Estimates, from a fitted model

Table. ML-estimated bandgap [eV].
KLaGe₀.₉₈Sn₀.₀₂S₄: 3.32
TaSmCa₂O₆: 4.52
Cs₂SBr₆: 2.19
Sn₂SbO₁.₇₂Se₀.₂₈I₃: 1.65
Al₁.₂Ga₀.₈O₃: 6.70
Rh₀.₃Co₂.₇In₂S₂: 0.37
SrCaAl2O5: 6.15
Cu₀.₅GeEu₀.₁₇₅Pb₁.₅₇₅S₄: 1.57
MnCo0.95Al0.05P2O7: 3.96
MgF0.15Cl1.85: 7.59
Li2ZnSiSe4: 3.08
LaPS: 1.17
Sr₂MgNi₂Se₂O₂: 1.01
AgPrBaS₃: 2.45
Tl₂In₂Se₀.₉Te₀.₁S₃: 2.24
Al0.06ZnGa1.94Se4 (space group I-42m): 2.41